Machine-learning estimates, not calculations

Task: estimate the ML-HSE06 result for In at a site normally held by C adjacent to the C-on-Si substitution in 4H-SiC [P63mc].
Answer: binding energy evaluated at the conduction band's bottom 1.74 eV

Q: What does ML-estimated HSE06 give for a Ca atom occupying a Hf site next to a Re atom occupying a Hf site in monoclinic HfO2 (remark: shallow levels aren't counted)?
A: The thermodynamic charge transition level (+3/+1) from the valence band is 0.5 eV.

Q: What does ML-HSE06 give for a complex of gallium replacing an aluminum atom and tantalum on the aluminum site in α-Al2O3 (remark: shallow levels aren't counted)?
A: The transition level above valence band (-3/-4) is 8.09 eV.

Task: estimate the ML-estimated HSE06 result for the 1NN complex of the As_N substitutional defect with Si occupying one N site in wurtzite GaN [P63mc].
Answer: binding energy (positive if they attract) (As_N(0) + Si_N(0) → As_N–Si_N(0)) 0.56 eV

Q: What does estimated HSE06 give for the nearest-neighbour configuration of Mn occupying one Zr site and substitutional N on the O site in monoclinic ZrO2 [P21/c] (remark: shallow levels aren't counted)?
A: The distance of the +3/+2 level below the conduction band is 3.8 eV.